Neural-network predictions for materials that may not exist:

[an ML model of a dielectric-dependent hybrid+SOC] β-In0.5Ga1.5O3/β-Ga2O3, (−201) orientation, at the in-plane lattice constant of β-Ga2O3 (remark: this method failed a lab check): conduction-band offset (β-Ga2O3 minus β-In0.5Ga1.5O3) = 0.17 eV
[an ML model of a dielectric-dependent hybrid+SOC] β-Al1.5Ga0.5O3/β-Al1.5In0.5O3 on β-Al0.75Ga1.25O3(010) (remark: this method failed a lab check): conduction-band offset (β-Al1.5In0.5O3 minus β-Al1.5Ga0.5O3) = -0.79 eV
[an ML model of a dielectric-dependent hybrid+SOC] La0.5Y0.5Al0.5In0.5O3/CaHfO3, (001) orientation, at the in-plane lattice constant of K0.5Ag0.5NbO3 (remark: this method failed a lab check): conduction-band offset (CaHfO3 minus La0.5Y0.5Al0.5In0.5O3) = 0.14 eV
[an ML model of a dielectric-dependent hybrid+SOC] PbZr0.25Ge0.75O3/CaHfO3, (001) orientation, at the in-plane lattice constant of AgSbO3 (remark: this method failed a lab check): conduction-band offset (CaHfO3 minus PbZr0.25Ge0.75O3) = 2.52 eV
[an ML model of a dielectric-dependent hybrid+SOC] LaAl0.25In0.75O3/K0.5Ag0.5NbO3, (001) orientation, at the in-plane lattice constant of CaHfO3 (remark: this method failed a lab check): conduction-band offset (K0.5Ag0.5NbO3 minus LaAl0.25In0.75O3) = -2.55 eV
[an ML model of a dielectric-dependent hybrid+SOC] β-AlGaO3/β-In0.25Ga1.75O3 on β-In0.25Ga1.75O3(010) (remark: this method failed a lab check): conduction-band offset (β-In0.25Ga1.75O3 minus β-AlGaO3) = -1.21 eV
[an ML model of a dielectric-dependent hybrid+SOC] SrSnO3/Na0.5Ag0.5TaO3 on BaTi0.25Ge0.75O3(001) (remark: this method failed a lab check): conduction-band offset (Na0.5Ag0.5TaO3 minus SrSnO3) = -0.04 eV
[an ML model of a dielectric-dependent hybrid+SOC] β-Al1.5In0.5O3/β-Al0.5In0.5GaO3, (−201) orientation, at the in-plane lattice constant of β-Ga2O3 (remark: this method failed a lab check): conduction-band offset (β-Al0.5In0.5GaO3 minus β-Al1.5In0.5O3) = -0.89 eV
[an ML model of a dielectric-dependent hybrid+SOC] BiGaO3/Ba0.5Pb0.5HfO3, (001) orientation, at the in-plane lattice constant of BiScO3 (remark: this method failed a lab check): conduction-band offset (Ba0.5Pb0.5HfO3 minus BiGaO3) = 0.83 eV
[an ML model of a dielectric-dependent hybrid+SOC] BaTi0.75Ge0.25O3/NaNbO3, (001) orientation, at the in-plane lattice constant of Ba0.5Pb0.5TiO3 (remark: this method failed a lab check): conduction-band offset (NaNbO3 minus BaTi0.75Ge0.25O3) = -0.23 eV
[an ML model of a dielectric-dependent hybrid+SOC] β-Al1.5In0.5O3/β-AlInO3, (001) orientation, at the in-plane lattice constant of β-Ga2O3 (remark: this method failed a lab check): conduction-band offset (β-AlInO3 minus β-Al1.5In0.5O3) = -0.68 eV
[an ML model of a dielectric-dependent hybrid+SOC] La0.5Bi0.5Lu0.5Y0.5O3/K0.5Ag0.5NbO3, (001) orientation, at the in-plane lattice constant of Ba0.5Sr0.5HfO3 (remark: this method failed a lab check): conduction-band offset (K0.5Ag0.5NbO3 minus La0.5Bi0.5Lu0.5Y0.5O3) = -1.84 eV
[an ML model of a dielectric-dependent hybrid+SOC] La0.5Y0.5Al0.25Sc0.75O3/La0.5Y0.5Sc0.5Lu0.5O3, (001) orientation, at the in-plane lattice constant of SrZr0.75Ge0.25O3 (remark: this method failed a lab check): conduction-band offset (La0.5Y0.5Sc0.5Lu0.5O3 minus La0.5Y0.5Al0.25Sc0.75O3) = 0.31 eV
[an ML model of a dielectric-dependent hybrid+SOC] K0.5Ag0.5SbO3/AgNbO3, (001) orientation, at the in-plane lattice constant of AgNbO3 (remark: this method failed a lab check): conduction-band offset (AgNbO3 minus K0.5Ag0.5SbO3) = 1.45 eV
[an ML model of a dielectric-dependent hybrid+SOC] CaTiO3/PbTi0.5Ge0.5O3, (001) orientation, at the in-plane lattice constant of KNb0.5Sb0.5O3 (remark: this method failed a lab check): conduction-band offset (PbTi0.5Ge0.5O3 minus CaTiO3) = 0.34 eV
[an ML model of a dielectric-dependent hybrid+SOC] SrTiO3/NaTa0.5Nb0.5O3, (001) orientation, at the in-plane lattice constant of LaInO3 (remark: this method failed a lab check): conduction-band offset (NaTa0.5Nb0.5O3 minus SrTiO3) = -0.15 eV